| Formula | Symmetry | Method | Remark | Predicted band gap [eV] |
|---|---|---|---|---|
| Nb8Ga7FeF48 | P63/mmc | ML-HSEsol | - | 0.6 |
| Sr3CdSnTe5 | C2221 | ML-G0W0 with spin-orbit coupling | - | 1.7 |
| Bi4V2O11 | C2 | ML-hybrid DFT (HSE06) | - | 3.6 |
| Be2ZrC18H18Cl6 | P-3 | ML-DD-r2SCANH with spin-orbit coupling | - | 4.3 |
| Hf7SbF12 | R-3 | ML-hybrid DFT (HSE06) | - | 0.6 |
| Mg3ZnCr2Bi6S16 | P63mc | ML-hybrid DFT (HSE06) | - | 1.9 |
| SrZrP2 | R-3m | ML-GW (G0W0 from r2SCAN) | - | 0.4 |
| Co2MnN3 | Cc | ML-hybrid DFT (HSE06) | - | 0.1 |
| HfB12H12 | P31c | ML-hybrid DFT (HSE06) | - | 1.2 |
| Sr2CoAsO6 | Fm-3m | ML-hybrid DFT (HSE06) | - | 2.1 |
| Nd3AsTe3 | R3c | ML-hybrid DFT (HSE06) | 4f levels left out | 1.0 |
| Sb3AsS4Br4 | P1 | ML-hybrid DFT (HSE06) | - | 2.4 |
| SiBO3 | R3 | ML-HSE06 with spin-orbit coupling | - | 6.6 |
| SrZr2N2S2 | R-3m | ML-hybrid DFT (HSE06) | - | 2.2 |
| SiBCP | Pmm2 | ML-hybrid DFT (HSE06) | - | 0.8 |
| Cs4Tc2I2Br5Cl5 | C2 | ML-hybrid DFT (HSE06) | - | 2.5 |
| Cs2AgYBr6 | P1 | ML-hybrid DFT (HSE06) | - | 4.5 |
| Li2Hg4Ge2Te | P-3m1 | ML-HSE06+D3 | - | 0.0 |
| Y3Sc5O12 | Ia-3d | ML-hybrid DFT (HSE06) | - | 5.4 |
| Cs3AsS4 | Pnma | ML-hybrid DFT (HSE06) | - | 3.5 |
| LuSe2 | C2/m | ML-hybrid DFT (HSE06) | - | 1.4 |
| K2PdTeO5 | P2 | ML-hybrid DFT (HSE06) | - | 3.3 |
| Sr4N2Se | Cmcm | ML-hybrid DFT (HSE06) | - | 1.2 |
| CsBrO4 | P4/ncc | ML-hybrid DFT (HSE06) | - | 5.6 |
| CrMoO6 | P1 | ML-hybrid DFT (HSE06) | - | 3.2 |
| SrY2Te4 | I-42d | ML-hybrid DFT (HSE06) | - | 1.8 |
| Ho3ScCu4O11 | I-43m | ML-hybrid DFT (HSE06) | 4f levels left out | 0.7 |
| KCa2GeO4F | I4/mcm | ML-G0W0 with spin-orbit coupling | - | 7.2 |
| Na2LiMg3As3 | Pca21 | ML-hybrid DFT (HSE06) | - | 2.0 |
| Ba3GeI2 | C2/m | ML-hybrid DFT (HSE06) | - | 0.6 |
| CaMg3Si4O12 | P2/c | ML-hybrid DFT (HSE06) | - | 6.9 |
| V5Cu4Pd6Au30 | C2/m | ML-hybrid DFT (HSE06) | - | 0.0 |